# A fitted model's guesses for materials that may not exist (not calculations)

Calculations on a substitutional iodine impurity at the oxygen site in SrWO4 (space group P4/nbm) with ML-HSE (remark: further charges may be stable) yield a donor level (0/+) above Ev of 3.64 eV.